{"formula": "LaHf3Zn31Cu6Pt4", "sg": "#1", "xc": "ML-PBEsol", "formation energy [eV per atom]": -0.28}
{"formula": "Ba12Sn3PbSe4S12", "sg": "#56", "xc": "ML-r²SCAN", "formation energy [eV per atom]": -1.96}
{"formula": "Os5Ga2Sb2", "sg": "#84", "xc": "ML-r²SCAN", "formation energy [eV per atom]": 0.19}
{"formula": "Ti16N5O15", "sg": "#11", "xc": "ML-r²SCAN", "formation energy [eV per atom]": -2.78}